Surrogate-model predictions for possibly hypothetical materials.

[ML-r2SCAN+rVV10 with HSE06 band edges] magnesium bromide (0001) (P3̄m1)/strontium telluride (100) (Fm3̄m) heterojunction: valence offset (film less substrate) = -3.5 eV
[ML-r2SCAN+rVV10 with HSE06 band edges] cadmium germanium arsenide (100) (I4̄2d)/BaCu₂O₂(100) (I4₁/amd) heterojunction: valence offset (film less substrate) = 1.0 eV